Predictions of a model fitted to DFT for materials that may not exist:

| Formula | Functional | Remark | Result |
|---|---|---|---|
| Ge0.3125Si0.6875/Ge0.28125Si0.71875 interface, (001) orientation, at the in-plane lattice constant of Si | ML-HSE06 + spin-orbit coupling | this method failed a lab check | valence-band offset (Si0.6875Ge0.3125 minus Si0.71875Ge0.28125) 0.03 eV |
| Mg0.1875Zn0.8125Te/Cd0.5Hg0.5Se interface, (001) orientation, at the in-plane lattice constant of GaSb | ML-HSE06 + spin-orbit coupling | this method failed a lab check | valence-band offset (Zn0.8125Mg0.1875Te minus Hg0.5Cd0.5Se) 0.34 eV |
| Al0.125Ga0.875As0.625Sb0.375/Hg0.125Cd0.8125Mg0.0625S0.4375Se0.5625 on Zn0.375Cd0.625Se(001) | ML-HSE06 + spin-orbit coupling | this method failed a lab check | valence-band offset (Al0.125Ga0.875As0.625Sb0.375 minus Hg0.125Cd0.8125Mg0.0625S0.4375Se0.5625) 1.26 eV |
| Cd0.6875Zn0.3125Se/InP0.9375As0.0625 interface, (001) orientation, at the in-plane lattice constant of AlP0.8125Sb0.1875 | ML-HSE06 + spin-orbit coupling | this method failed a lab check | valence-band offset (Zn0.3125Cd0.6875Se minus InAs0.0625P0.9375) -0.40 eV |
| Ga0.4375In0.5625As/Hg0.25Cd0.75S0.8125Te0.1875 interface, (001) orientation, at the in-plane lattice constant of InP | ML-HSE06 + spin-orbit coupling | this method failed a lab check | valence-band offset (In0.5625Ga0.4375As minus Hg0.25Cd0.75S0.8125Te0.1875) 0.62 eV |
| Ga0.6875Al0.3125As/AlP0.625As0.375 interface, (110) orientation, at the in-plane lattice constant of GaAs | ML-HSE06 + spin-orbit coupling | this method failed a lab check | valence-band offset (Al0.3125Ga0.6875As minus AlAs0.375P0.625) 0.61 eV |
| Si0.125Ge0.75Sn0.125/Si interface, (001) orientation, at the in-plane lattice constant of Si0.3125Ge0.6875 | ML-HSE06 + spin-orbit coupling | this method failed a lab check | valence-band offset (Si0.125Ge0.75Sn0.125 minus Si) 0.83 eV |
| GaAs0.125Sb0.875/In0.375Al0.625P on AlAs0.375P0.625(001) | ML-HSE06 + spin-orbit coupling | this method failed a lab check | valence-band offset (GaAs0.125Sb0.875 minus In0.375Al0.625P) 1.90 eV |
| ZnO/Ga0.125Al0.875N interface, (0001) orientation, at the in-plane lattice constant of AlN | ML-HSE06 + spin-orbit coupling | this method failed a lab check | valence-band offset (ZnO minus Al0.875Ga0.125N) 0.87 eV |
| Cd0.3125Zn0.6875Se/In0.4375Al0.5625As0.6875Sb0.3125 interface, (001) orientation, at the in-plane lattice constant of InAs0.125P0.875 | ML-HSE06 + spin-orbit coupling | this method failed a lab check | valence-band offset (Zn0.6875Cd0.3125Se minus In0.4375Al0.5625As0.6875Sb0.3125) -0.95 eV |
| Ga0.625In0.375As/Ge0.75Si0.25 interface, (001) orientation, at the in-plane lattice constant of GaSb | ML-HSE06 + spin-orbit coupling | this method failed a lab check | valence-band offset (In0.375Ga0.625As minus Si0.25Ge0.75) -0.40 eV |
| In0.25Ga0.75As0.1875P0.8125/AlP interface, (001) orientation, at the in-plane lattice constant of AlAs | ML-HSE06 + spin-orbit coupling | this method failed a lab check | valence-band offset (In0.25Ga0.75As0.1875P0.8125 minus AlP) 0.57 eV |